Estimated by a model fitted to DFT

Task: estimate the ML-predicted r2SCAN+rVV10 result for Nb3Pt(100) on Zr3Te(110).
Answer: W_sep 4.28 J/m²

Task: estimate the ML-predicted r2SCAN+rVV10 result for magnesium(0001) on NdZn(111).
Answer: W_sep 1.74 J/m²

Task: estimate the ML-predicted r2SCAN+rVV10 result for F-43m NiMnSb(110) on P4/nmm TaMoN(001).
Answer: W_sep 1.84 J/m²

Task: estimate the ML-predicted r2SCAN+rVV10 result for TiRu(100) on Ta3B2(110).
Answer: W_sep 5.31 J/m²